Machine-learning estimates for known or invented materials (not simulated directly):

junction between β-(Al0.75Ga0.25)2O3 and β-Ga2O3 on β-Ga2O3(−201)
functional: an ML model of a dielectric-dependent hybrid + SOC
remark: this method failed a lab check
valence band offset Ev(β-Al1.5Ga0.5O3) − Ev(β-Ga2O3): -0.3 eV

β-In0.5Ga1.5O3/β-Al1.5In0.25Ga0.25O3 on β-Ga2O3(010)
functional: an ML model of a dielectric-dependent hybrid + SOC
remark: this method failed a lab check
valence band offset Ev(β-In0.5Ga1.5O3) − Ev(β-Al1.5In0.25Ga0.25O3): 0.2 eV